Calculated results with some random noise added

HfZrO4 (Pc), La on Hf's site next to Ti on Hf's site, an ordered alloy by approximate DFT-HSE06 => binding energy (positive if they attract) (La_Hf(-1) + Ti_Hf(-1) → La_Hf–Ti_Hf(-2)) -0.07 eV
cubic In2O3, N substitutional on O paired with a Mo substitutional on In by approximate DFT-HSE06 => binding energy (positive if they attract) (Mo_In(+2) + N_O(0) → Mo_In–N_O(+2)) 2.24 eV
Cu2 O1 (Pn-3m), H in an interstitial position paired with a Mg substitutional on Cu by approximate DFT-HSE06 (remark: the host may rearrange around Mg_Cu–H_i(+1)) => binding energy (positive if they attract) (Fermi level at the valence band's top) -0.29 eV
rutile SnO2 (P42/mnm), Sb substitutional on Sn paired with a Nb substitutional on Sn by approximate DFT-HSE06 => binding energy (positive if they attract) (Nb_Sn(+1) + Sb_Sn(+1) + e⁻ → Nb_Sn–Sb_Sn(+1)) -0.39 eV
beta-Ga2O3 (C2/m), Mg on Ga's site next to Mg on Ga's site by approximate DFT-HSE06 => binding energy (positive if they attract) (between neutral defects) 0.32 eV
rutile GeO2 (P42/mnm), As on Ge's site next to interstitial H by approximate DFT-HSE06 => binding energy (positive if they attract) (As_Ge(-1) + H_i(+1) → As_Ge–H_i(0)) 0.59 eV
zinc-blende GaP (F-43m), O on P's site next to Te on P's site by approximate DFT-HSE06 => binding energy (positive if they attract) (Fermi level at the valence band's top) -0.14 eV
C (Fd-3m), monovacancy paired with a Si substitutional by approximate DFT-HSE06 => binding energy (positive if they attract) (Si_C(0) + v_C(-1) → Si_C–v_C(-1)) 5.72 eV
2H-MoS2, S vacancy paired with a C substitutional on S by approximate DFT-HSE06 => binding energy (positive if they attract) (Fermi level at the conduction band's bottom) 0.27 eV
sinoite (Si2N2O), antisite N on the O sublattice paired with a B substitutional on Si by approximate DFT-HSE06 => binding energy (positive if they attract) (B_Si(-1) + N_O(-1) → B_Si–N_O(-2)) -1.19 eV
monoclinic HfO2, Si substitutional on Hf paired with a Sc substitutional on Hf by approximate DFT-HSE06 => binding energy (positive if they attract) (Sc_Hf(-1) + Si_Hf(0) → Sc_Hf–Si_Hf(-1)) 0.37 eV
sapphire (Al2O3), Ge substitutional on Al paired with a Cl substitutional on O by approximate DFT-HSE06 => binding energy (positive if they attract) (between neutral defects) 4.02 eV
Si-I, Sb substitutional paired with a Ga substitutional by approximate DFT-HSE06 => binding energy (positive if they attract) (Ga_Si(-1) + Sb_Si(+1) → Ga_Si–Sb_Si(0)) 0.57 eV
alpha-quartz SiO2, Cu in an interstitial position paired with a B substitutional on Si by approximate DFT-HSE06 => binding energy (positive if they attract) (between neutral defects) 6.69 eV
ZB InP, In vacancy paired with a C substitutional on P by approximate DFT-HSE06 (remark: C_P–v_In(0) can rearrange into a lower defect; C_P–v_In can rearrange into a lower defect; v_In can rearrange into a lower defect) => binding energy (positive if they attract) (Fermi level at mid-gap) 1.17 eV
wurtzite AlN (P63mc), Ca on Al's site next to Ca on Al's site by approximate DFT-HSE06 => binding energy (positive if they attract) (Ca_Al(-1) + Ca_Al(-1) → Ca_Al–Ca_Al(-2)) -0.17 eV
B4 ZnO, O vacancy paired with a Ga substitutional on Zn by approximate DFT-HSE06 => binding energy (positive if they attract) (Fermi level at mid-gap) -0.97 eV
ZB GaAs, antisite Ga on the As sublattice paired with a B substitutional on Ga by approximate DFT-HSE06 (remark: B_Ga–Ga_As can rearrange into a lower defect) => binding energy (positive if they attract) (between neutral defects) 0.81 eV
wurtzite GaN (P63mc), Sc on Ga's site next to Si on Ga's site by approximate DFT-HSE06 => binding energy (positive if they attract) (between neutral defects) -0.18 eV
zinc-blende CdTe (F-43m), Cl on Te's site next to a vacancy of Cd by approximate DFT-HSE06 => binding energy (positive if they attract) (Cl_Te(+1) + v_Cd(0) → Cl_Te–v_Cd(+1)) 0.39 eV
Ga1 In1 O4 Zn1 (P2/m), Si substitutional on Ga paired with a Li substitutional on Zn, an ordered alloy by approximate DFT-HSE06 => binding energy (positive if they attract) (Fermi level at the valence band's top) 0.04 eV
h-BN (P63/mmc), C substitutional on N paired with a Be substitutional on B by approximate DFT-HSE06 => binding energy (positive if they attract) (Be_B(0) + C_N(0) → Be_B–C_N(0)) 0.41 eV
cubic Y2O3 (Ia-3), Hf substitutional on Y paired with an Al substitutional on Y by approximate DFT-HSE06 => binding energy (positive if they attract) (Fermi level at mid-gap) 0.34 eV
rock-salt MgO, Mg vacancy paired with a B substitutional on Mg by approximate DFT-HSE06 => binding energy (positive if they attract) (B_Mg(+1) + v_Mg(0) → B_Mg–v_Mg(+1)) 0.89 eV
4H-SiC, H in an interstitial position paired with a vanadium substitutional on Si by approximate DFT-HSE06 => binding energy (positive if they attract) (Fermi level at the conduction band's bottom) -0.22 eV
alpha-SnO (P4/nmm), Ga substitutional on Sn paired with a Ga substitutional on Sn by approximate DFT-HSE06 => binding energy (positive if they attract) (Fermi level at mid-gap) 0.46 eV
monoclinic ZrO2 (P21/c), C on O's site next to Cl on O's site by approximate DFT-HSE06 (remark: a level of C_O–Cl_O may be missing) => binding energy (positive if they attract) (C_O(+2) + Cl_O(+1) → C_O–Cl_O(+3)) -0.07 eV